# Output of a DFT surrogate

Calculations on SrMg₉Ga₃(010) surface [C2/m, #12] with an ML model of the study of adsorption in HSE06+D4 (starting from r²SCAN's structures) yield a ΔE_ads(H₂O) at the HSE06-D4 level of -0.86 eV.
Calculations on amorphous Sb8Te83Ag9 with ML-r²SCAN+rVV10 (remark: a learned potential made the glass) yield a per-atom formation energy of 0.09 eV atom⁻¹.
Calculations on Cu6Se2S [C2/m] with ML-r²SCAN, quasi-harmonic to first order yield a r2SCAN-calculated average linear thermal expansivity at room temperature of 20.2 10⁻⁶/K.
Calculations on NaFe₂H₆C₂N₃O₅ [P-1, #2] with ML-r²SCAN+rVV10 yield a hole effective mass m_h* of 16.2 m_e.